Estimated by a model fitted to DFT

1. polar orthorhombic HfO2, O_i interstitial beside Mo at a Hf site: ML-predicted HSE06 (remark: shallow levels aren't counted) ε(-6/-8) above the valence band maximum 5.95 eV
2. cubic diamond (C), Pt_C-S_C pair: estimated HSE06 (remark: shallow levels aren't counted) thermodynamic +1/0 level above the valence band 1.91 eV
3. zinc-blende BAs, interstitial F beside F substituting for As: ML-estimated HSE06 (remark: shallow levels aren't counted) +1/0 thermodynamic level (from VBM) 1.25 eV
4. α-Al2O3, Sc_Al-Cu_i pair: estimated HSE06 (remark: shallow levels aren't counted) energy of the +1/-1 transition above the valence band top 6.77 eV
5. wurtzite ZnO, substitutional Br on the O sublattice next to a N interstitial: surrogate HSE06 (remark: shallow levels aren't counted) +1/0 ionization level above the VBM 1.02 eV
6. rhombohedral perovskite LaAlO3, substitutional Sr on the La site directly beside Ag substituting for La: ML-estimated HSE06 (remark: shallow levels aren't counted) position of the -2/-3 level above the VBM 1.3 eV
7. α-quartz SiO2, As on Si's site next to Cd on Si's site: ML-estimated HSE06 (remark: shallow levels aren't counted) energy of the +1/0 transition above the valence band top 0.89 eV
8. 4H-SiC, first-neighbour pair formed by Au at a site normally held by Si and Ti on the Si sublattice: ML-HSE06 (remark: shallow levels aren't counted) -2/-3 charge-state transition energy above the VBM 2.8 eV
9. β-Ga2O3 (C2/m), interstitial Cu atom and one Fe atom in place of a host Ga atom side by side: ML-predicted HSE06 (remark: shallow levels aren't counted) thermodynamic +2/+1 level above the valence band 1.94 eV
10. wurtzite AlN, complex of lithium in place of one aluminum atom and an extra, interstitial nitrogen atom: ML-predicted HSE06 (remark: shallow levels aren't counted) E(0/-1) − E_VBM 1.96 eV
11. monoclinic ZrO2, Ni_i defect next to substitutional Te on the O site: ML-predicted HSE06 (remark: shallow levels aren't counted) energy of the 0/-1 transition above the valence band top 4.94 eV
12. cubic indium oxide, defect pair of an interstitial vanadium atom and an interstitial K atom: estimated HSE06 (remark: shallow levels aren't counted) trap level Et − Ev (+4/+3) 1.66 eV
13. wurtzite GaN, complex of interstitial Cr and one P atom in place of a host Ga atom at nearest-neighbour separation: ML-predicted HSE06 (remark: shallow levels aren't counted) transition level above valence band (+4/+3) 0.71 eV
14. HfZrO4 (Pc), Re occupying one Hf site and the V_Zr defect on neighbouring sites, an ordered alloy: ML-HSE06 (remark: shallow levels aren't counted) -2/-3 thermodynamic level (from VBM) 3.52 eV
15. β-Si3N4, Ti on Si's site next to interstitial Be: surrogate HSE06 (remark: shallow levels aren't counted) 0/-1 level relative to the VBM 4.51 eV
16. 2H-MoS2 (P63/mmc), Ag_Mo substitutional defect as a nearest neighbour of the F_S substitutional defect: ML-predicted HSE06 (remark: shallow levels aren't counted) (-1/-2) level measured from the valence band maximum 0.93 eV